Surrogate-model predictions

| Formula | System | Method | Remark | Ε(+6/+4) above the valence band maximum [eV] |
|---|---|---|---|---|
| monoclinic HfO2 | Te substituting for O as a nearest neighbour of C at a site normally held by Hf | ML-estimated HSE06 | shallow levels aren't counted | 0.86 |